Task: estimate the ML-HSE06 result for Ca3GdRhO6 in R-3c.
Answer: electronic part of the relative permittivity (ε_el) 4.20

Q: What does ML-HSE06+D3 give for BeSe in F-43m?
A: The electronic part of the relative permittivity (ε_el) is 5.54.

Task: estimate the ML-r2SCAN result for KMg3RhGe3O10(OH)2 in P1.
Answer: electronic part of the relative permittivity (ε_el) 3.06

Task: estimate the ML-r2SCAN result for RbMgAlS3 in Cmcm.
Answer: electronic part of the relative permittivity (ε_el) 3.86